Predictions of a model fitted to DFT for materials that may not exist (not calculations).

KCl(110) [Fm-3m] on a MoP₂(010) [Cmc2₁] substrate / ML-r2SCAN+rVV10 (remark: this method failed a lab check) / interface separation energy: 0.32 J m-2
UO2(OH)2 in Cmce / ML-hybrid DFT (HSE06) / electronic part of the relative permittivity (εel): 3.61
Pb7PtGe8Te16 in C2/m / ML-r2SCAN+rVV10 / formation enthalpy: -0.19 eV atom⁻¹
Mg₄SbPI₂ (001) in I-42m / ML-r2SCAN+rVV10 / surface energy γ: 0.44 J m-2